Output of a DFT surrogate for known or invented materials (not calculations):

ML-r²SCAN gives CaCu₄Ga (space group #65) a shear modulus of 44.2 GPa.
ML-r²SCAN gives a neutral O vacancy in PbAl2O4 (space group Cm) (O-rich) a defect formation energy of 5.71 eV.
ML-r²SCAN gives Tl solute in Ni at 400 K a free energy of segregation to grain boundaries of -0.99 eV.
ML-r²SCAN predicts that the (101) facet of PdPt₃Si₄ (space group #11) has a work function of 5.00 eV.